A fitted model's guesses (not calculations).

RhAuAl2 in R-3, (0001) surface by ML-r²SCAN+rVV10 -> surface energy 1.50 J/m2
rhombohedral CdCl$_{2}$ (0001) on an orthorhombic Sn$_{2}$S$_{3}$ (001) substrate by ML-r²SCAN+rVV10 (remark: this method failed a lab check) -> work of separation 0.18 J/m²
Cr$_{2}$Zr (021) in Cmcm, No. 63 by ML-r²SCAN -> surface energy 2.00 J/m2
Cu3Au(111) on MgCO3(10−14) (calcite structure) by ML-r²SCAN+rVV10 with HSE06 band edges -> electron barrier 2.96 eV